According to ML-r²SCAN, monoclinic Y18Hf10Cr2Sb7As15 in #12 has an estimated energy band gap of 0.00 eV.
According to ML-r²SCAN, monoclinic GaAl2Te3 in #12 has an estimated energy band gap of 1.71 eV.
At the ML-r²SCAN level, tetragonal CaLaGa6Ag2Bi3Au10 in #123 shows an estimated energy band gap of 0.00 eV.
According to ML-r2SCANh, tetragonal Be8Cd7MgSn16P32 in #81 has an estimated energy band gap of 1.74 eV.
According to ML-r²SCAN, Gd2MnO4 in P42/ncm has an estimated energy band gap of 1.29 eV.
According to ML-r²SCAN, tetragonal Y2C2N in #141 has an estimated energy band gap of 0.00 eV.
According to ML-r2SCAN+rVV10, monoclinic Rb3Al7Tl3As11 in #9 has an estimated energy band gap of 0.81 eV.
According to ML-r²SCAN, orthorhombic Ca2Zr2Ni3Pd3 in #64 has an estimated energy band gap of 0.00 eV.
At the ML-r2SCAN+rVV10 level, orthorhombic PdPS in #60 shows an estimated energy band gap of 1.17 eV.
According to ML-r2SCAN+U, orthorhombic Mg2MnCeO4 in #51 has an estimated energy band gap of 1.13 eV.
At the ML-r²SCAN level, tetragonal Hf4ZrAlV2N8 in #123 shows an estimated energy band gap of 0.00 eV.
At the ML-r²SCAN level, tetragonal Fr3Mn2I2Cl5 in #139 shows an estimated energy band gap of 3.53 eV.
According to ML-r²SCAN, trigonal MgSm3Al2As6 in #157 (remark: 4f levels left out) has an estimated energy band gap of 0.00 eV.
At the ML-r²SCAN level, tetragonal Mn5FeCr6N12 in #99 shows an estimated energy band gap of 0.00 eV.
At the ML-r2SCAN+rVV10 level, rhombohedral ThTcBr in #166 shows an estimated energy band gap of 0.00 eV.
According to ML-r²SCAN, triclinic KRa2SrTi2Ta2O12 in #1 has an estimated energy band gap of 0.00 eV.
According to ML-r²SCAN, KZrBi in P4/nmm has an estimated energy band gap of 0.00 eV.
At the ML-r²SCAN level, orthorhombic La2SiNi2 in #65 shows an estimated energy band gap of 0.00 eV.
According to ML-r²SCAN, tetragonal Sc7Ti7Mn2Al48 in #99 has an estimated energy band gap of 0.00 eV.
According to ML-r²SCAN, monoclinic La6C3SeS2 in #12 has an estimated energy band gap of 0.00 eV.
At the ML-r²SCAN level, monoclinic ScPd2Cu2 in #12 shows an estimated energy band gap of 0.00 eV.
At the ML-r2SCAN+rVV10 level, monoclinic C4H4N4O2Zn in #14 shows an estimated energy band gap of 4.99 eV.
At the ML-r²SCAN level, tetragonal Sc5NiAu4 in #123 shows an estimated energy band gap of 0.00 eV.
At the ML-r2SCAN+rVV10 level, Mg3HgTe8 in R-3 shows an estimated energy band gap of 0.76 eV.